Machine-learning estimates, not calculations

Formula	Method	Remark	Work of separation [J/m²]
P4/mmm MnPt(001) on P213 OsSi(110)	ML-estimated r2SCAN+rVV10	this method failed a lab check: work of separation	3.91
fcc Pt (111) deposited on trigonal HfSe$_{2}$ (0001)	ML-estimated r2SCAN+rVV10	this method failed a lab check: work of separation	1.01
Cmcm SrSn(111) on I-42d ZnCN2(110)	ML-estimated r2SCAN+rVV10	this method failed a lab check: work of separation	0.74
rhombohedral Ti$_{2}$O$_{3}$ (0001) deposited on rhombohedral ZnTiO$_{3}$ (0001)	ML-estimated r2SCAN+rVV10	this method failed a lab check: work of separation	3.11
orthorhombic HfSi (110) deposited on monoclinic La$_{2}$Si$_{2}$O$_{7}$ (011)	ML-estimated r2SCAN+rVV10	this method failed a lab check: work of separation	1.17
hexagonal YB$_{2}$ (11$\bar{2}$0) deposited on orthorhombic ScGe$_{2}$ (001)	ML-estimated r2SCAN+rVV10	-	2.36
film of Os (0001) on C40-type TaSi$_{2}$ (11$\bar{2}$1)	ML-estimated r2SCAN+rVV10	this method has passed no lab check, and failed one on pairs that react	5.09
film of Ag (001) on Ti-terminated aluminium diboride-type TiB$_{2}$ (0001)	ML-estimated r2SCAN+rVV10	this method has passed no lab check, and failed one on pairs that react	3.33